{"formula": "H2C3NO", "sg": "Pmm2", "xc": "ML-r²SCAN with spin–orbit coupling", "spin-splitting parameter α of the valence band [eV Å]": 0.004}
{"formula": "C₈H₂₀F₂N₂Bi₃Ru", "sg": "P1̄", "xc": "ML-r²SCAN with spin–orbit coupling", "spin-splitting parameter α of the valence band [eV Å]": 0.000}
{"formula": "S₁₁H₅AuBr₂F₅N", "sg": "P1̄", "xc": "ML-r²SCAN with spin–orbit coupling", "spin-splitting parameter α of the valence band [eV Å]": 0.000}
{"formula": "Li₄BaCa₂Si₂N₆", "sg": "C2/m", "xc": "ML-r²SCAN with spin–orbit coupling", "spin-splitting parameter α of the valence band [eV Å]": 0.000}
{"formula": "Tl₃La₂BiS₆", "sg": "C2/m", "xc": "ML-r²SCAN with spin–orbit coupling", "spin-splitting parameter α of the valence band [eV Å]": 0.000}
{"formula": "PbSn(SO4)2", "sg": "P-3", "xc": "ML-r²SCAN with spin–orbit coupling", "spin-splitting parameter α of the valence band [eV Å]": 0.000}
{"formula": "KNaSe", "sg": "P63/mmc", "xc": "ML-r²SCAN with spin–orbit coupling", "spin-splitting parameter α of the valence band [eV Å]": 0.000}
{"formula": "C₁₂H₁₄BrNO₂", "sg": "P2₁", "xc": "ML-r²SCAN with spin–orbit coupling", "spin-splitting parameter α of the valence band [eV Å]": 0.079}
{"formula": "Pu₃Ag₂F₁₄", "sg": "C2", "xc": "ML-r²SCAN with spin–orbit coupling", "spin-splitting parameter α of the valence band [eV Å]": 0.100}
{"formula": "Ba₂Ca₂P₂O", "sg": "Cc", "xc": "ML-r²SCAN with spin–orbit coupling", "spin-splitting parameter α of the valence band [eV Å]": 0.115}
{"formula": "Fr₆K₂NaAm₃I₁₈", "sg": "P4̄3n", "xc": "ML-r²SCAN with spin–orbit coupling", "spin-splitting parameter α of the valence band [eV Å]": 0.001}
{"formula": "PbSe2", "sg": "C2/m", "xc": "ML-r²SCAN with spin–orbit coupling", "spin-splitting parameter α of the valence band [eV Å]": 0.000}
{"formula": "B₁₅H₁₃N₃O₅", "sg": "P1̄", "xc": "ML-r²SCAN with spin–orbit coupling", "spin-splitting parameter α of the valence band [eV Å]": 0.000}
{"formula": "P14H11BrN2S", "sg": "P2/c", "xc": "ML-r²SCAN with spin–orbit coupling", "spin-splitting parameter α of the valence band [eV Å]": 0.000}
{"formula": "BaAl₃In₂Mo₃O₁₄", "sg": "R3̄m", "xc": "ML-r²SCAN with spin–orbit coupling", "spin-splitting parameter α of the valence band [eV Å]": 0.000}
{"formula": "RbNaZnPdO4", "sg": "P21/c", "xc": "ML-r²SCAN with spin–orbit coupling", "spin-splitting parameter α of the valence band [eV Å]": 0.000}
{"formula": "Cs₂K₂SrSb₂", "sg": "R3̄m", "xc": "ML-r²SCAN with spin–orbit coupling", "spin-splitting parameter α of the valence band [eV Å]": 0.000}
{"formula": "Y₂ScIn₃S₆", "sg": "R3̄m", "xc": "ML-r²SCAN with spin–orbit coupling", "spin-splitting parameter α of the valence band [eV Å]": 0.000}
{"formula": "Ba3Br2F4", "sg": "I4/mmm", "xc": "ML-r²SCAN with spin–orbit coupling", "spin-splitting parameter α of the valence band [eV Å]": 0.000}
{"formula": "Rb₂Bi₄S₇", "sg": "P1̄", "xc": "ML-r²SCAN with spin–orbit coupling", "spin-splitting parameter α of the valence band [eV Å]": 0.000}
{"formula": "C₈H₇BrN₂", "sg": "C2/c", "xc": "ML-r²SCAN with spin–orbit coupling", "spin-splitting parameter α of the valence band [eV Å]": 0.000}
{"formula": "Sc₂Zr₂O₇", "sg": "C2/m", "xc": "ML-r²SCAN with spin–orbit coupling", "spin-splitting parameter α of the valence band [eV Å]": 0.000}
{"formula": "Na₂TlGdF₈", "sg": "P2", "xc": "ML-r²SCAN with spin–orbit coupling", "spin-splitting parameter α of the valence band [eV Å]": 0.086}